# Neural-network predictions for possibly hypothetical materials (not first-principles results)

At the ML-r2SCAN+rVV10 level, a-ZrO$_{0.301}$N$_{1.133}$ (remark: a learned potential made the glass) shows a ΔE$_{f}$ of -2.12 eV atom⁻¹. At the ML-r2SCAN+rVV10 level, amorphous Ni44B37Hf19 oxide (remark: a learned potential made the glass) shows a ΔE$_{f}$ of -2.53 eV atom⁻¹. According to ML-r2SCAN meta-GGA, Fe$_{47}$Al$_{26}$Cr$_{15}$Zr$_{12}$ metallic glass (at.%) (remark: a learned potential made the glass) has a ΔE$_{f}$ of 0.05 eV atom⁻¹. At the ML-r2SCAN+rVV10 level, amorphous Ti71Hf29 oxide (remark: a learned potential made the glass) shows a ΔE$_{f}$ of -3.43 eV atom⁻¹. According to ML-r2SCAN+rVV10, amorphous Si70Zr21Y9 oxide (remark: a learned potential made the glass) has a ΔE$_{f}$ of -3.16 eV atom⁻¹. According to ML-r2SCAN+rVV10, amorphous Zr24As40Se36 (remark: a learned potential made the glass) has a ΔE$_{f}$ of -0.70 eV atom⁻¹. According to ML-r2SCAN+rVV10, a-(In$_{2}$O$_{3}$)$_{0.876}$(HfO$_{2}$)$_{0.095}$(B$_{2}$O$_{3}$)$_{0.029}$ (remark: a learned potential made the glass) has a ΔE$_{f}$ of -1.92 eV atom⁻¹. According to ML-r2SCAN+rVV10, amorphous Ge20Sb24Se37Te19 (remark: a learned potential made the glass) has a ΔE$_{f}$ of -0.09 eV atom⁻¹. At the ML-r2SCAN+rVV10 level, amorphous Sn58Ge9Te33 (remark: a learned potential made the glass) shows a ΔE$_{f}$ of 0.02 eV atom⁻¹. At the ML-r2SCAN+rVV10 level, amorphous Al50Si21Fe16La13 oxide (remark: a learned potential made the glass) shows a ΔE$_{f}$ of -3.11 eV atom⁻¹. According to ML-r2SCAN+rVV10, a-(P$_{2}$O$_{5}$)$_{0.389}$(WO$_{3}$)$_{0.611}$ (remark: a learned potential made the glass) has a ΔE$_{f}$ of -2.20 eV atom⁻¹. At the ML-r2SCAN+rVV10 level, a-Si$_{0.52}$Zr$_{0.28}$Y$_{0.2}$O$_{1.135}$N$_{0.51}$ (remark: a learned potential made the glass) shows a ΔE$_{f}$ of -2.71 eV atom⁻¹. According to ML-r2SCAN meta-GGA, La$_{63}$Si$_{37}$ metallic glass (at.%) (remark: a learned potential made the glass) has a ΔE$_{f}$ of -0.50 eV atom⁻¹. At the ML-r2SCAN+rVV10 level, a-Ge$_{33}$Si$_{37}$Te$_{18}$S$_{12}$ (at.%) (remark: a learned potential made the glass) shows a ΔE$_{f}$ of 0.05 eV atom⁻¹. At the ML-r2SCAN+rVV10 level, a-(Nb$_{2}$O$_{5}$)$_{0.449}$(TeO$_{2}$)$_{0.551}$ (remark: a learned potential made the glass) shows a ΔE$_{f}$ of -2.24 eV atom⁻¹. According to ML-r2SCAN+rVV10, amorphous Hf94Ge6 oxide (remark: a learned potential made the glass) has a ΔE$_{f}$ of -3.62 eV atom⁻¹. According to ML-r2SCAN+rVV10, a-Ge$_{4}$Si$_{30}$Te$_{66}$ (at.%) (remark: a learned potential made the glass) has a ΔE$_{f}$ of 0.03 eV atom⁻¹. According to ML-r2SCAN+rVV10, a-Zr$_{46}$Zn$_{18}$H$_{36}$ (at.%, mass density 2.333 g cm⁻³) (remark: a learned potential made the glass) has a ΔE$_{f}$ of -0.31 eV atom⁻¹. At the ML-r2SCAN+rVV10 level, a-(HfO$_{2}$)$_{0.568}$(Ta$_{2}$O$_{5}$)$_{0.183}$(SiO$_{2}$)$_{0.249}$ (remark: a learned potential made the glass) shows a ΔE$_{f}$ of -3.31 eV atom⁻¹. According to ML-r2SCAN+rVV10, amorphous Ge20As23Se41Sb16 (remark: a learned potential made the glass) has a ΔE$_{f}$ of -0.08 eV atom⁻¹. According to ML-r2SCAN+rVV10, amorphous Si92La8 oxynitride with 20% N (remark: a learned potential made the glass) has a ΔE$_{f}$ of -2.58 eV atom⁻¹. At the ML-r2SCAN+rVV10 level, a-Si$_{0.45}$Al$_{0.23}$Zr$_{0.21}$Ca$_{0.11}$O$_{1.121}$N$_{0.436}$ (remark: a learned potential made the glass) shows a ΔE$_{f}$ of -2.64 eV atom⁻¹. At the ML-r2SCAN+rVV10 level, a-(SiO$_{2}$)$_{0.778}$(P$_{2}$O$_{5}$)$_{0.081}$(ZrO$_{2}$)$_{0.141}$ (remark: a learned potential made the glass) shows a ΔE$_{f}$ of -2.94 eV atom⁻¹. According to ML-r2SCAN+rVV10, a-(SiO$_{2}$)$_{0.742}$(Li$_{2}$O)$_{0.176}$(B$_{2}$O$_{3}$)$_{0.082}$ (remark: a learned potential made the glass) has a ΔE$_{f}$ of -2.82 eV atom⁻¹. At the ML-r2SCAN+rVV10 level, a-(In$_{2}$O$_{3}$)$_{0.201}$(Ga$_{2}$O$_{3}$)$_{0.188}$(ZnO)$_{0.319}$(SnO$_{2}$)$_{0.292}$ (remark: a learned potential made the glass) shows a ΔE$_{f}$ of -1.79 eV atom⁻¹. According to ML-r2SCAN meta-GGA, Fe$_{74}$La$_{13}$Cu$_{3}$Si$_{10}$ metallic glass (at.%) (remark: a learned potential made the glass) has a ΔE$_{f}$ of 0.04 eV atom⁻¹. According to ML-r2SCAN+rVV10, a-Si$_{0.55}$Al$_{0.29}$Zr$_{0.16}$O$_{0.966}$N$_{0.592}$ (remark: a learned potential made the glass) has a ΔE$_{f}$ of -2.35 eV atom⁻¹. According to ML-r2SCAN+rVV10, a-Hf$_{0.73}$Si$_{0.27}$O$_{1.381}$N$_{0.413}$ (remark: a learned potential made the glass) has a ΔE$_{f}$ of -3.02 eV atom⁻¹. At the ML-r2SCAN+rVV10 level, a-(SiO$_{2}$)$_{0.652}$(ZrO$_{2}$)$_{0.243}$(Al$_{2}$O$_{3}$)$_{0.105}$ (remark: a learned potential made the glass) shows a ΔE$_{f}$ of -3.13 eV atom⁻¹. At the ML-r2SCAN meta-GGA level, a-Nb$_{8}$Si$_{92}$ (at.%) (remark: a learned potential made the glass) shows a ΔE$_{f}$ of 0.24 eV atom⁻¹. At the ML-r2SCAN+rVV10 level, amorphous La62Zr38 oxide (remark: a learned potential made the glass) shows a ΔE$_{f}$ of -3.72 eV atom⁻¹. According to ML-r2SCAN+rVV10, a-(SiO$_{2}$)$_{0.54}$(HfO$_{2}$)$_{0.46}$ (remark: a learned potential made the glass) has a ΔE$_{f}$ of -3.26 eV atom⁻¹.